Surrogate-model predictions (not first-principles results)

- interface between crystalline WZrN2 and a-ZrO2: ML-r²SCAN (remark: a learned potential made the glass) unrelaxed work of separation 1.7 J/m²